Machine-learning estimates, not calculations

VRh3(100)/InBi(001) by ML-estimated r2SCAN+rVV10 -> work of interfacial separation 2.74 J/m^2
Y-ended aluminium diboride-type YB2(11−21) with an Au(001) overlayer by ML-estimated r2SCAN+rVV10 (remark: this method has passed no lab check, and failed one on pairs that react) -> work of separation (WoS) 2.97 J/m^2
LaRh2(111)/SiC2N4(111) by ML-estimated r2SCAN+rVV10 (remark: this method failed a lab check: work of separation) -> work of interfacial separation 1.75 J/m^2
BaSe(100)/cubic ZrO2(111) by ML-estimated r2SCAN+rVV10 -> work of interfacial separation 0.5 J/m^2
Ti3AlC(111)/NbAs(001) by ML-estimated r2SCAN+rVV10 -> work of interfacial separation 4.63 J/m^2
TiAl3(001)/Ta2Se(001) by ML-estimated r2SCAN+rVV10 -> work of interfacial separation 1.16 J/m^2
β-YF3-type YF3(010) with a Pd(001) overlayer by ML-estimated r2SCAN+rVV10 (remark: this method failed a lab check: a work of adhesion's change between two substrates) -> work of separation (WoS) 0.51 J/m^2
SiC(110) (zinc blende type) with a K(110) overlayer by ML-estimated r2SCAN+rVV10 (remark: this method failed its lab check) -> work of separation (WoS) 1.03 J/m^2
Immm V3B4(001) on Pm-3m PbTiO3(100) by ML-estimated r2SCAN+rVV10 (remark: this method failed a lab check: work of separation) -> work of interfacial separation 3.06 J/m^2
ScNbO4(110)/Na2Te(110) by ML-estimated r2SCAN+rVV10 -> work of interfacial separation 0.7 J/m^2
Li3NbO4(100)/Pb2OClF(010) by ML-estimated r2SCAN+rVV10 -> work of interfacial separation 0.26 J/m^2
CuAu(101)/HoTe(100) by ML-estimated r2SCAN+rVV10 -> work of interfacial separation 1.71 J/m^2
Be(10-10)/Pt(100) by ML-estimated r2SCAN+rVV10 -> work of interfacial separation 5.41 J/m^2
FeCo(110)/Ca3WO6(10-1) by ML-estimated r2SCAN+rVV10 (remark: this method failed a lab check: work of separation) -> work of interfacial separation 1.69 J/m^2
Ti2Se(010)/BAs(110) by ML-estimated r2SCAN+rVV10 (remark: this method failed a lab check: work of separation) -> work of interfacial separation 2.16 J/m^2
Fm-3m CsF(100) on Cmcm Sr2Ta2O7(010) by ML-estimated r2SCAN+rVV10 -> work of interfacial separation 0.48 J/m^2
Ag(110)/Nb(110) by ML-estimated r2SCAN+rVV10 -> work of interfacial separation 2.9 J/m^2
P-4m2 AlInP2(100) [zincblende (110)] on P4/nmm ThOS(001) by ML-estimated r2SCAN+rVV10 -> work of interfacial separation 0.92 J/m^2
TiC(100)/YZn(100) by ML-estimated r2SCAN+rVV10 -> work of interfacial separation 2.8 J/m^2
PdSb2(100)/SrNbO3(010) by ML-estimated r2SCAN+rVV10 -> work of interfacial separation 1.29 J/m^2
TiSe2(0001)/SrPd2(100) by ML-estimated r2SCAN+rVV10 -> work of interfacial separation 1.41 J/m^2
monazite-type LaPO4(001) with an Au(111) overlayer by ML-estimated r2SCAN+rVV10 (remark: this method failed a lab check: a work of adhesion's change between two substrates) -> work of separation (WoS) 0.57 J/m^2
I4/m Ti5Te4(110) on R-3m Bi2Se3(0001) by ML-estimated r2SCAN+rVV10 (remark: this method failed a lab check: work of separation) -> work of interfacial separation 0.46 J/m^2
Pnma Ni3B(001) on R-3m RbLaS2(10-11) by ML-estimated r2SCAN+rVV10 (remark: this method failed a lab check: work of separation) -> work of interfacial separation 1.37 J/m^2
MgAu(110)/Zr2InN(0001) by ML-estimated r2SCAN+rVV10 -> work of interfacial separation 2.92 J/m^2
CeO2(110)/Sr3Ti2O7(001) by ML-estimated r2SCAN+rVV10 -> work of interfacial separation 0.83 J/m^2
TiH2(101)/SrF2(111) by ML-estimated r2SCAN+rVV10 (remark: this method failed a lab check: work of separation) -> work of interfacial separation 0.35 J/m^2
Ca(100)/Ta3N5(001) by ML-estimated r2SCAN+rVV10 (remark: this method failed a lab check: work of separation) -> work of interfacial separation 2.35 J/m^2
Pt2Si(112)/InGaO3(0001) by ML-estimated r2SCAN+rVV10 (remark: this method failed a lab check: work of separation) -> work of interfacial separation 1.29 J/m^2
MnPt(110)/W5Si3(100) by ML-estimated r2SCAN+rVV10 -> work of interfacial separation 3.02 J/m^2
YB2(10-11)/NaF(100) by ML-estimated r2SCAN+rVV10 (remark: this method failed a lab check: work of separation) -> work of interfacial separation 0.72 J/m^2
P42/mnm IrO2(100) on R-3c NdAlO3(11-20) by ML-estimated r2SCAN+rVV10 (remark: this method failed a lab check: work of separation) -> work of interfacial separation 3.01 J/m^2